Neural-network predictions

Mo(110)/ML PdS<sub>2</sub> by ML-r²SCAN+rVV10 → unrelaxed work of separation 4.59 J/m²
HfTe<sub>2</sub>/ML ZrNCl by ML-r²SCAN+rVV10 → unrelaxed work of separation 0.20 J/m²
monolayer SnO on As(01-12) by ML-r²SCAN+rVV10 → unrelaxed work of separation 0.28 J/m²
monolayer SnO on graphite by ML-r²SCAN+rVV10 → unrelaxed work of separation 0.22 J/m²
Ti(0001)/ML InSe by ML-r²SCAN+rVV10 → unrelaxed work of separation 5.13 J/m²
Zn(0001)/ML GaTe by ML-r²SCAN+rVV10 → unrelaxed work of separation 0.35 J/m²
CoSi<sub>2</sub>(110)/ML MoTe<sub>2</sub> by ML-r²SCAN+rVV10 → unrelaxed work of separation 0.82 J/m²
Fe(100)/ML MoTe<sub>2</sub> by ML-r²SCAN+rVV10 → unrelaxed work of separation 1.21 J/m²
In(101)/ML ZrNCl by ML-r²SCAN+rVV10 → unrelaxed work of separation 0.32 J/m²
monolayer MoSi2N4 on VTe2 by ML-r²SCAN+rVV10 → unrelaxed work of separation 0.29 J/m²
monolayer Sb2Te3 on RhTe2 by ML-r²SCAN+rVV10 → unrelaxed work of separation 0.35 J/m²
ZrSiS/ML MoS<sub>2</sub> by ML-r²SCAN+rVV10 → unrelaxed work of separation 0.30 J/m²
monolayer PtSe2 on Tl(0001) by ML-r²SCAN+rVV10 → unrelaxed work of separation 0.59 J/m²
W(110)/ML MoS<sub>2</sub> by ML-r²SCAN+rVV10 → unrelaxed work of separation 1.91 J/m²
Tl(10-10)/ML SnSe<sub>2</sub> by ML-r²SCAN+rVV10 → unrelaxed work of separation 0.69 J/m²
HfN(100)/ML phosphorene by ML-r²SCAN+rVV10 → unrelaxed work of separation 1.82 J/m²
Td-WTe<sub>2</sub>/ML HfS<sub>2</sub> by ML-r²SCAN+rVV10 → unrelaxed work of separation 0.25 J/m²
Pd(100)/ML ZrNCl by ML-r²SCAN+rVV10 → unrelaxed work of separation 0.57 J/m²
In(001)/ML MoSSe (S side down) by ML-r²SCAN+rVV10 → unrelaxed work of separation 0.45 J/m²
monolayer Bi2Te3 on Tl(0001) by ML-r²SCAN+rVV10 → unrelaxed work of separation 0.49 J/m²
Ni(100)/ML HfS<sub>2</sub> by ML-r²SCAN+rVV10 → unrelaxed work of separation 1.76 J/m²
NiAl(110)/ML PdSe<sub>2</sub> by ML-r²SCAN+rVV10 → unrelaxed work of separation 2.63 J/m²
Rh(110)/ML WSi<sub>2</sub>N<sub>4</sub> by ML-r²SCAN+rVV10 → unrelaxed work of separation 0.83 J/m²
monolayer GaSe on W(100) by ML-r²SCAN+rVV10 → unrelaxed work of separation 4.58 J/m²
monolayer WS2 on Ir(111) by ML-r²SCAN+rVV10 → unrelaxed work of separation 1.19 J/m²
monolayer BiOBr on Bi(01-12) by ML-r²SCAN+rVV10 → unrelaxed work of separation 0.25 J/m²
TaSe<sub>2</sub>/ML WSi<sub>2</sub>N<sub>4</sub> by ML-r²SCAN+rVV10 → unrelaxed work of separation 0.31 J/m²
Sb(0001)/ML PbI<sub>2</sub> by ML-r²SCAN+rVV10 → unrelaxed work of separation 0.19 J/m²
ZrTe<sub>2</sub>/ML GaS by ML-r²SCAN+rVV10 → unrelaxed work of separation 0.23 J/m²
HfTe<sub>2</sub>/ML WSSe (S side down) by ML-r²SCAN+rVV10 → unrelaxed work of separation 0.26 J/m²
Ir(111)/ML SnS by ML-r²SCAN+rVV10 → unrelaxed work of separation 1.86 J/m²
Ag(111)/ML ZrNCl by ML-r²SCAN+rVV10 → unrelaxed work of separation 0.42 J/m²